Machine-learning estimates, not calculations

Pm-3m ThRh3(111) on P21/c MoO2(010) by ML-r2SCAN+rVV10 → W_sep 2.51 J m⁻²
NiS(11-20) [R3m] on Pd4S(100) [P-42_1c] by ML-r2SCAN+rVV10 → W_sep 2.21 J m⁻²
BaPd(010) [Cmcm] on Ta3B2(100) [P4/mbm] by ML-r2SCAN+rVV10 → W_sep 2.39 J m⁻²
Re(0001)/TiAl-ended Ti3AlC(001) by ML-r2SCAN+rVV10 (remark: this method has passed no lab check, and failed one on pairs that react) → W_sep 4.02 J m⁻²